Surrogate-model predictions

Calculations on a film of Fm-3m La (100) on F-43m GaP (110) with surrogate r2SCAN+rVV10 (remark: this method failed a lab check: work of separation) yield a W_sep of 2.25 J/m^2.
Calculations on a film of R-3c GaF3 (10-14) on Pbam Pb3O4 (100) with surrogate r2SCAN+rVV10 yield a W_sep of 1 J/m^2.
Calculations on the La (111)/LaInO3 (001) interface with surrogate r2SCAN+rVV10 (remark: this method failed a lab check: a work of adhesion's change between two substrates) yield a W_sep of 3.04 J/m^2.
With surrogate r2SCAN+rVV10, we obtain for a film of Fm-3m Yb (111) on P4/nmm CaHCl (001) (remark: this method failed a lab check: work of separation) a W_sep of 0.34 J/m^2.
Calculations on a film of P42/mnm SnO2 (100) on Fm-3m Na2O (110) with surrogate r2SCAN+rVV10 yield a W_sep of 1.39 J/m^2.
Calculations on the Mg (0001)/Nb2C (01−12) interface with surrogate r2SCAN+rVV10 (remark: this method has passed no lab check, and failed one on pairs that react) yield a W_sep of 2.3 J/m^2.
Calculations on a film of P63/mmc La (0001) on P63/mmc Tm (0001) with surrogate r2SCAN+rVV10 yield a W_sep of 2.1 J/m^2.
Calculations on a film of Fm-3m SrSe (100) on P42/mnm NiF2 (100) with surrogate r2SCAN+rVV10 yield a W_sep of 0.53 J/m^2.
With surrogate r2SCAN+rVV10, we obtain for a film of P4/mmm Ba2Nb5O9 (001) on R-3c InF3 (11-20) (remark: this method failed a lab check: work of separation) a W_sep of 1.58 J/m^2.
Calculations on a film of Im-3m W (111) on C2/m As2Te3 (001) with surrogate r2SCAN+rVV10 (remark: this method failed a lab check: work of separation) yield a W_sep of 3.36 J/m^2.
With surrogate r2SCAN+rVV10, we obtain for Fm-3m Th(100) on P-3m1 Ta2C(10-10) a W_sep of 4.08 J/m^2.
With surrogate r2SCAN+rVV10, we obtain for a film of Fd-3m LaMg2 (100) on F-43m TmNiSb (100) (remark: this method failed a lab check: work of separation) a W_sep of 2.19 J/m^2.
With surrogate r2SCAN+rVV10, we obtain for a film of P6/mmm ZrB2 (0001) on Pm-3m Cu3Au (110) a W_sep of 3.73 J/m^2.
With surrogate r2SCAN+rVV10, we obtain for a film of Fm-3m Rh (110) on I-42d CuGaSe2 (110) (remark: this method failed a lab check: work of separation) a W_sep of 2.6 J/m^2.
Calculations on Pm-3m ScPt(110) on P63/mmc TaS2(0001) with surrogate r2SCAN+rVV10 yield a W_sep of 1.97 J/m^2.
Calculations on a film of R-3 Mo3Te4 (10-11) on R-3m B13C2 (01-15) with surrogate r2SCAN+rVV10 yield a W_sep of 1.3 J/m^2.
With surrogate r2SCAN+rVV10, we obtain for Pm-3m NiAl(110) on Fm-3m Na2S(110) (remark: this method failed a lab check: work of separation) a W_sep of 0.67 J/m^2.
With surrogate r2SCAN+rVV10, we obtain for I4/mmm ZrAl3(101) on R-3m RbLaSe2(0001) (remark: this method failed a lab check: work of separation) a W_sep of 0.28 J/m^2.
Calculations on I-43m Li3NbO4(100) on Cmme Pb2OClF(010) with surrogate r2SCAN+rVV10 yield a W_sep of 0.26 J/m^2.
With surrogate r2SCAN+rVV10, we obtain for a film of P-31m Ta2N (10-10) on P-3m1 Cs2PtC2 (11-20) (remark: this method failed a lab check: work of separation) a W_sep of 1.59 J/m^2.
With surrogate r2SCAN+rVV10, we obtain for a film of C2/m Ti8Se3 (001) on R-3m RbDyO2 (10-14) (remark: this method failed a lab check: work of separation) a W_sep of 1.37 J/m^2.
With surrogate r2SCAN+rVV10, we obtain for F-43m AlSb(111)A on I4/mcm TlInTe2(100) a W_sep of 0.5 J/m^2.
Calculations on a film of Fm-3m KCl (100) on Immm CsS (011) with surrogate r2SCAN+rVV10 yield a W_sep of 0.18 J/m^2.
With surrogate r2SCAN+rVV10, we obtain for a film of P-3m1 SrMg2Bi2 (0001) on P63/mmc K3Sb (0001) a W_sep of 0.61 J/m^2.
Calculations on a film of P6/mmm NdGa2 (0001) on Pm-3n W (100) with surrogate r2SCAN+rVV10 yield a W_sep of 3.95 J/m^2.
With surrogate r2SCAN+rVV10, we obtain for a film of I4/mcm Mo5Ge3 (101) on Pm-3m CuAu3 (111) a W_sep of 2.75 J/m^2.
Calculations on a film of I4/mmm WSi2 (110) on I4/mmm TiAl3 (001) with surrogate r2SCAN+rVV10 yield a W_sep of 4.06 J/m^2.
With surrogate r2SCAN+rVV10, we obtain for a film of Pnma SrRuO3 (100) on Fm-3m YB12 (110) a W_sep of 3.31 J/m^2.
With surrogate r2SCAN+rVV10, we obtain for La(001) on Si-ended La2SiO5(010) (X1 oxyorthosilicate structure) (remark: this method failed a lab check: a work of adhesion's change between two substrates) a W_sep of 1.16 J/m^2.
With surrogate r2SCAN+rVV10, we obtain for a film of R32 Ni3Se2 (01-12) on I-42d AgGaSe2 (103) (remark: this method failed a lab check: work of separation) a W_sep of 0.91 J/m^2.
With surrogate r2SCAN+rVV10, we obtain for a film of Pnnm CaBr2 (010) on Pm-3m Na3OCl (100) a W_sep of 0.96 J/m^2.
With surrogate r2SCAN+rVV10, we obtain for a film of Fm-3m Na2Te (110) on R-3 MnTiO3 (10-14) a W_sep of 0.93 J/m^2.